Machine-learning estimates, not calculations

At the estimated HSE06 level, O at a site normally held by Si with S on the O sublattice as its nearest neighbour in HfSiO4 (space group I41/amd) (remark: shallow levels aren't counted) shows a transition level above valence band (-3/-4) of 5.9 eV.
According to surrogate HSE06, the P_La-Na_i pair in A-La2O3 has a binding energy (positive if they attract) (P_La(-3) + Na_i(-1) → P_La–Na_i(-4)) of 1.39 eV.
At the ML-HSE06 level, the Se_W-Be_i pair in 2H-WSe2 (space group P63/mmc) shows an energy released by the reaction Se_W(0) + Be_i(+2) → Se_W–Be_i(+2) of 0.34 eV.
At the ML-estimated HSE06 level, a single Ti atom replacing Ga in the first coordination shell of a single Co interstitial in β-Ga2O3 (remark: shallow levels aren't counted) shows a ε(+2/+1) − E_V of 3.06 eV.
At the ML-predicted HSE06 level, Y on Si's site next to interstitial Cu in alpha-quartz SiO2 (space group P3221) shows a neutral-state association energy of 6.18 eV.
At the ML-r2SCAN level, Zn_Mo bound to a nearest-neighbour Mo vacancy in bcc Mo shows a migration barrier of 1.52 eV.
At the ML-HSE06 level, Lu on Zr's site next to a vacancy of O in Hf0.5Zr0.5O2 in hafnia's polar orthorhombic form, with Hf and Zr in alternate (001) planes shows a fixed-charge binding energy for Lu_Zr(-1) + v_O(+2) → Lu_Zr–v_O(+1) of 0.65 eV.
At the surrogate HSE06 level, the Cu-on-B substitution and one S atom in place of a host N atom side by side in BN (space group F-43m) shows a complex binding energy, Cu_B(-2) + S_N(+1) → Cu_B–S_N(-1) of 1.98 eV.